Estimates, from a fitted model

# ML-estimated total thermal conductivity [W/(m K)]; ML-estimated maximum zone-centre phonon frequency [cm⁻¹]; ML-estimated atomic volume [Å³/atom]
GeK2Se3: 0.94 313 31.4
As5Zr: 2.42 282 20.5
Ba3F9Sb: 0.93 495 17.47
LaTi2Cl11: 0.77 418 28.0
Sc2Zn17: 40.1 270 15.43
Bi5Nd3O12: 1.32 633 16.61
AgRbI2: 0.329 121 39.1
Ba2CaSb2: 1.14 161 40.1
Li2YYb0.3Lu0.7F8: 3.52 537 11.86
NaP2: 2.01 508 22.2
BaHf2O8Pr2: 2.06 730 14.69
SiTa3: 12.5 313 16.65
ErMo2NaO8: 2.76 914 13.32
C3Ga3Sm: 8.0 757 13.57
K0.02Rb0.98F: 1.79 173 22.7
FePH3O4: 2.20 2851 9.96
Al2Ge3Mg3O12: 4.30 913 9.87
Cd0.8Sr0.2F2: 1.54 391 13.51
HoBrO: 3.44 517 19.86
CsI3Rb2: 0.95 80.8 49.2
Sc0.09Al0.91N (P63mc): 12.7 817 10.75
BaI2Na2NiO8: 1.29 775 15.15
V0.85Be0.15FeSb: 5.7 393 15.97
TiCuPb (F-43m): 2.76 233 18.18
O12Sm3Tl5: 2.52 590 14.34
Ti11Sb18: 3.64 274 21.4
Ba0.7Ca0.3TiO3: 2.80 730 12.38
Bi2Nd2O12Ti3: 1.29 831 12.83
CoSbYb: 3.90 229 20.0
As5Ho3Zn3: 2.15 236 22.0
Ge4Mg11Mn3Sn3: 1.72 290 20.4
HfO4Sr2: 2.99 681 14.94